Al2Si4O11 (space group C2/c, no. 15) / ML-HSEsol / estimated minimum direct band gap 6.71 eV
Li6La3PoBrO10 (space group P4/mmm, no. 123) / ML-HSE06 / estimated minimum direct band gap 2.63 eV
Li2CdPbO4 (space group P2/m) / ML-HSE06 / estimated minimum direct band gap 2.25 eV
Ag2InAlO4 (space group P21) / ML-GW (G0W0 from r2SCAN) / estimated minimum direct band gap 2.29 eV
ScYBr6 (space group P42/m) / ML-r²SCAN / estimated minimum direct band gap 3.23 eV
zirconium tungstate (ZrW2O8) (space group Pmn2_1, no. 31) / ML-HSE06 / estimated minimum direct band gap 5.11 eV
Cs4Ni3As2S2 (space group P2, no. 3) / ML-HSE06+D3 / estimated minimum direct band gap 1.93 eV
Be2STe (space group I-42d) / ML-HSE06+D3 / estimated minimum direct band gap 2.84 eV
CaVP2O7 (space group C2) / ML-HSE06 / estimated minimum direct band gap 4.38 eV
Al3SeF7 (space group P3m1) / ML-r2SCAN+rVV10 / estimated minimum direct band gap 5.22 eV
RbNaUBr6 (space group P-31c) / ML-r2SCAN+U+rVV10 / estimated minimum direct band gap 1.86 eV
BaCa4Zn3Ni4F24 (space group P-1) / ML-r2SCAN+U / estimated minimum direct band gap 5.17 eV
Ge28H20Fe2N4O20Ca (space group P-1, no. 2) / ML-HSE06 / estimated minimum direct band gap 3.00 eV
SnVF5 (space group C2/c) / ML-r2SCAN+U / estimated minimum direct band gap 1.76 eV
potassium metaantimonate (KSbO3) (space group Fd-3m, no. 227) / ML-r²SCAN / estimated minimum direct band gap 2.10 eV
Sr3HfO5 (space group Pmma, no. 51) / ML-r²SCAN / estimated minimum direct band gap 3.63 eV
Hf2WO6 (space group P4_2/nmc, no. 137) / ML-r2SCAN+U / estimated minimum direct band gap 1.90 eV
KGaGeSe4 (space group Pnnm) / ML-r2SCAN+rVV10 / estimated minimum direct band gap 2.18 eV
Ni2BRuO6 (space group P2_1, no. 4) / ML-HSE06 / estimated minimum direct band gap 1.82 eV
Sr2YMn2GaO7 (space group Ima2, no. 46) / ML-HSE06 / estimated minimum direct band gap 2.47 eV
SrTe2F10 (space group C2/c, no. 15) / ML-r2SCAN+rVV10 / estimated minimum direct band gap 5.70 eV
CsY(CO3)2 (space group C2/c) / ML-r²SCAN / estimated minimum direct band gap 4.86 eV
ThAs2O7 (space group Cmcm) / ML-r²SCAN / estimated minimum direct band gap 4.31 eV
NaLi2TiAg7Ge6O19 (space group P1, no. 1) / ML-r²SCAN / estimated minimum direct band gap 1.31 eV
La(C2N3)(CN2) (space group C2/c, no. 15) / ML-r2SCAN+rVV10 / estimated minimum direct band gap 3.45 eV
Ce2Ta3As3O18 (space group C2/m, no. 12) / ML-r2SCAN+U / estimated minimum direct band gap 1.50 eV
Cs3NaZn2H8 (space group P-3m1, no. 164) / ML-r²SCAN / estimated minimum direct band gap 4.35 eV
LiDyTiSe4 (space group P-1, no. 2) / ML-r²SCAN (remark: 4f levels left out) / estimated minimum direct band gap 0.99 eV
Gd4Ti3O12 (space group P21/c) / ML-HSE06 / estimated minimum direct band gap 4.72 eV
Ba3S8P14 (space group P2_1/c, no. 14) / ML-r²SCAN / estimated minimum direct band gap 2.39 eV
(C4N2Se6F4)(AsF6)2 (space group P-1) / ML-r2SCAN+rVV10 / estimated minimum direct band gap 1.19 eV
lithium scandium oxide (LiScO2) (space group Pnma, no. 62) / ML-r²SCAN / estimated minimum direct band gap 4.79 eV